1. Mg(0001)/single-layer WSSe (Se side down) contact: ML-r2SCAN+rVV10 with HSE06 band edges (remark: this method failed a lab check) Ec − EF at the interface 0.66 eV
2. RuO₂(110)/single-layer α-In₂Se₃ (tetrahedral In down) contact: ML-r2SCAN+rVV10 with HSE06 band edges (remark: this method failed a lab check) Ec − EF at the interface 0.96 eV
3. HfTe₂/single-layer WS₂ contact: ML-r2SCAN+rVV10 with HSE06 band edges (remark: this method failed a lab check) Ec − EF at the interface 1.06 eV
4. Pt₃Sn(111)/single-layer HfS₂ contact: ML-r2SCAN+rVV10 with HSE06 band edges (remark: this method failed a lab check) Ec − EF at the interface 0.44 eV
5. AuIn₂(111)/single-layer GaS contact: ML-r2SCAN+rVV10 with HSE06 band edges (remark: this method failed a lab check) Ec − EF at the interface 0.60 eV
6. monolayer arsenene on Bi(01-12): ML-r2SCAN+rVV10 with HSE06 band edges (remark: this method failed a lab check) Ec − EF at the interface 0.70 eV
7. PdTe₂/single-layer PtSe₂ contact: ML-r2SCAN+rVV10 with HSE06 band edges (remark: this method failed a lab check) Ec − EF at the interface 0.75 eV
8. ZrSiS/single-layer WSe₂ contact: ML-r2SCAN+rVV10 with HSE06 band edges (remark: this method failed a lab check) Ec − EF at the interface 1.35 eV
9. monolayer SnO on Ta2Se: ML-r2SCAN+rVV10 with HSE06 band edges (remark: this method failed a lab check) Ec − EF at the interface 1.64 eV
10. TiS₂/single-layer BiOCl contact: ML-r2SCAN+rVV10 with HSE06 band edges (remark: this method failed a lab check) Ec − EF at the interface 1.27 eV
11. CuZn(110)/single-layer GaSe contact: ML-r2SCAN+rVV10 with HSE06 band edges (remark: this method failed a lab check) Ec − EF at the interface 0.97 eV
12. Tl(101̄0)/single-layer PdS₂ contact: ML-r2SCAN+rVV10 with HSE06 band edges (remark: this method failed a lab check) Ec − EF at the interface 0.43 eV
13. RuAl(110)/single-layer WS₂ contact: ML-r2SCAN+rVV10 with HSE06 band edges (remark: this method failed a lab check) Ec − EF at the interface 0.84 eV
14. Ti₃C₂Cl₂/single-layer α-In₂Se₃ (tetrahedral In down) contact: ML-r2SCAN+rVV10 with HSE06 band edges (remark: this method failed a lab check) Ec − EF at the interface 0.59 eV
15. Al(111)/single-layer SnS contact: ML-r2SCAN+rVV10 with HSE06 band edges (remark: this method failed a lab check) Ec − EF at the interface 0.84 eV
16. Td-WTe₂/single-layer BiOI contact: ML-r2SCAN+rVV10 with HSE06 band edges (remark: this method failed a lab check) Ec − EF at the interface -0.10 eV
17. monolayer BiOBr on Au(110): ML-r2SCAN+rVV10 with HSE06 band edges (remark: this method failed a lab check) Ec − EF at the interface -0.28 eV
18. VTe₂/single-layer BiOI contact: ML-r2SCAN+rVV10 with HSE06 band edges (remark: this method failed a lab check) Ec − EF at the interface 0.05 eV
19. RuO₂(110)/single-layer PdS₂ contact: ML-r2SCAN+rVV10 with HSE06 band edges (remark: this method failed a lab check) Ec − EF at the interface 1.20 eV
20. TiN(100)/single-layer GeS contact: ML-r2SCAN+rVV10 with HSE06 band edges (remark: this method failed a lab check) Ec − EF at the interface 0.29 eV
21. Ni(110)/single-layer HfS₂ contact: ML-r2SCAN+rVV10 with HSE06 band edges (remark: this method failed a lab check) Ec − EF at the interface 0.42 eV
22. Mo(110)/single-layer α-In₂Se₃ (octahedral In down) contact: ML-r2SCAN+rVV10 with HSE06 band edges (remark: this method failed a lab check) Ec − EF at the interface 0.19 eV
23. Rh(100)/single-layer WSi₂N₄ contact: ML-r2SCAN+rVV10 with HSE06 band edges (remark: this method failed a lab check) Ec − EF at the interface 1.03 eV
24. monolayer arsenene on Tl(0001): ML-r2SCAN+rVV10 with HSE06 band edges (remark: this method failed a lab check) Ec − EF at the interface 0.49 eV